Machine-learning estimates for real and hypothetical materials

With ML-r²SCAN, we obtain for a neutral In vacancy in Sr12AlInCu4 (space group F222) (In-rich) a formation enthalpy of 1.5 eV.